Estimated by a model fitted to DFT

When R-3m Ti5Al2C3(0001) on Cmc21 Al4CO4(110) is calculated with ML-estimated r2SCAN+rVV10 (remark: this method failed a lab check: work of separation), the separation work is 1.84 J/m².

We ran ML-estimated r2SCAN+rVV10 on the Cu₂GeTe₃ (010)/PdCoO₂ (0001) interface and found that its separation work is 2.51 J/m².

We ran ML-estimated r2SCAN+rVV10 on the MnIr (112)/CdP₂ (100) interface (remark: this method failed a lab check: work of separation) and found that its separation work is 2.13 J/m².

We ran ML-estimated r2SCAN+rVV10 on Fd-3m Bi2Ru2O7(111) on P4/nmm ZrSiSe(001) and found that its separation work is 0.52 J/m².